# Output of a DFT surrogate for real and hypothetical materials (not calculations)

With ML-r²SCAN+rVV10, we obtain for NbAs(001) deposited on CuAu3(110) a shortest distance across of 2.64 Å.
Calculations on Pm-3m HfIr3(100) on P-3m1 ZrSe2(0001) with ML-r²SCAN+rVV10 yield a shortest distance across of 2.44 Å.
Calculations on TeO2(101) deposited on Ca(100) with ML-r²SCAN+rVV10 yield a shortest distance across of 2.13 Å.
With ML-r²SCAN+rVV10, we obtain for HoMg(110) deposited on 4H SiC(0001)A a shortest distance across of 2.28 Å.
With ML-r²SCAN+rVV10, we obtain for P-6m2 LiPd(10-10) on I41/amd CaCrO4(110) a shortest distance across of 1.84 Å.
Calculations on TaAs(001) deposited on CdCN2(01-12) with ML-r²SCAN+rVV10 yield a shortest distance across of 2.07 Å.
With ML-r²SCAN+rVV10, we obtain for AuZn(110) deposited on HfRu(100) a shortest distance across of 2.63 Å.
With ML-r²SCAN+rVV10, we obtain for TiAl(110) deposited on HoMg(110) a shortest distance across of 2.84 Å.
Calculations on Pt2B(0001) deposited on NbIr3(100), coincidence cell 3 with ML-r²SCAN+rVV10 yield a shortest distance across of 2.64 Å.
With ML-r²SCAN+rVV10, we obtain for CuAl(10-1) deposited on AuSn(10-11) a shortest distance across of 2.46 Å.
Calculations on ZrGe2(010) deposited on LaInO3(110) with ML-r²SCAN+rVV10 yield a shortest distance across of 1.99 Å.
With ML-r²SCAN+rVV10, we obtain for ZnO(11-20) deposited on HfSe2(0001) a shortest distance across of 2.87 Å.
With ML-r²SCAN+rVV10, we obtain for Cmcm NiB(010) on Fm-3m ThN(111), fit 3 a shortest distance across of 2.60 Å.
Calculations on HfSi2(021) deposited on Ho(10-11) with ML-r²SCAN+rVV10 yield a shortest distance across of 2.73 Å.
Calculations on Pd16S7(110) deposited on Ge(110), coincidence cell 2 with ML-r²SCAN+rVV10 yield a shortest distance across of 2.37 Å.
Calculations on rhombohedral Ga2O3(01-12) deposited on CaIn2P2(10-12) with ML-r²SCAN+rVV10 yield a shortest distance across of 2.12 Å.